Machine-learning estimates (not first-principles results).

ML-r²SCAN+rVV10 predicts that SnS monolayer/Zn(10-10) has a work of adhesion W_adh for rigid separation of 0.52 J/m^2.
ML-r²SCAN gives GaAl3P4 in P-43m (at 300 K) a lattice thermal conductivity κl in the absence of isotopic disorder of 52 W/(m·K).
ML-r²SCAN+rVV10 gives a (0001)-oriented surface of MgAs2Br2 in R-3m (from the bulk band edges) an E_vac − E_VBM of 5.46 eV.
ML-r²SCAN with HSE06's shift predicts that amorphous Si31.1Al9.8O23N36 (remark: a learned potential made the glass; this method failed a lab check) has a predicted Eg (Tauc) of 5.01 eV.
ML-r²SCAN gives Y3Ga5 in Pnma an E_f of -0.73 eV/atom.
ML-r²SCAN gives BeAlSiAs3 in C2 a B0 of 80 GPa.
ML-HSE06 with spin–orbit coupling predicts that an InAs0.1875P0.8125/InAs heterostructure on a (001) AlP substrate (remark: this method failed a lab check) has a conduction band offset Ec(InAs) − Ec(InAs0.1875P0.8125) of -0.39 eV.
an ML model of a dielectric-dependent hybrid with spin–orbit coupling predicts that a BiAl0.5Sc0.5O3/Ba0.5Ca0.5Zr0.25Hf0.75O3 heterostructure on a (001) KTa0.25Nb0.75O3 substrate (remark: this method failed a lab check) has a valence band offset Ev(BiAl0.5Sc0.5O3) − Ev(Ba0.5Ca0.5Zr0.25Hf0.75O3) of 1.14 eV.
ML-r²SCAN, quasi-harmonic to first order predicts that Ca3SeF4 in R-3m has a mean linear thermal expansion coefficient at 300 K from r2SCAN of 20.1 10⁻⁶/K.
ML-r²SCAN predicts that Cr4MoC4 in R3m has a B0 of 267 GPa.
ML-r²SCAN predicts that Ca10(AsO4)6S in P-3 has a valence-band hole effective mass of 22.2 m0.
ML-r²SCAN+U+rVV10 predicts that Fr2NpBr6 in P1 has an E_f of -1.85 eV/atom.
ML-r²SCAN+rVV10 predicts that the (10-1) surface of Y6GaPd4Te in C2/m has a surface formation energy of 1.15 J/m^2.
ML-HSE06 with spin–orbit coupling predicts that a Si0.875Sn0.125/AlAs0.375P0.625 heterostructure on a (001) InP substrate (remark: this method failed a lab check) has a valence band offset Ev(Si0.875Sn0.125) − Ev(AlAs0.375P0.625) of 0.67 eV.
ML-r²SCAN gives PdCu5Al6 in Cmmm an ωp of 5.72 eV.
ML-r²SCAN with HSE06 band edges predicts that V on Zn's site in ZnO in P42/mcm (in the growth that favours it most) (remark: further charges may be stable) has a formation energy ΔEf with the Fermi level at the center of the bandgap of -0.86 eV.
ML-r²SCAN predicts that Mg3Sc3Cu18Ge2N6 in I4/mmm has a predicted band gap Eg of 0.00 eV.
ML-r²SCAN+rVV10 predicts that amorphous B34.5Ga7.7Si3.2O24.6N30 (remark: a learned potential made the glass) has a modulus of elasticity in tension of 98 GPa.
ML-r²SCAN predicts that amorphous Si40.5P1.7O2.9N54.9 (remark: a learned potential made the glass) has a static relative permittivity of 8.4.
ML-r²SCAN gives a dilute Rh solute in zinc (Zn) in P6_3/mmc a solution enthalpy referenced to the pure solute element of -0.95 eV.
ML-r²SCAN predicts that a neutral vacancy on the La sublattice (V_La) in Sm2LaTe in Cmcm (lanthanum chemical potential at its upper limit) has a formation energy E_f of 1.84 eV.
ML-r²SCAN+rVV10 predicts that C16H19NO4 in P2_1 has a predicted band gap Eg of 3.64 eV.
ML-r²SCAN gives Ac6ScTaTi3O19 in Pnma a predicted band gap Eg of 3.27 eV.
ML-r²SCAN with HSE06's shift gives amorphous Hf61Ba28Al11 oxide (remark: a learned potential made the glass; this method failed a lab check) a predicted Eg (Tauc) of 5.49 eV.